The ML-estimated room-temperature resistivity characteristic of Pd2BiCa is 13 μΩ cm. The ML-estimated room-temperature resistivity characteristic of PtGaLu is 26 μΩ cm. The ML-estimated room-temperature resistivity characteristic of Yb2Pt2Sn is 13 μΩ cm.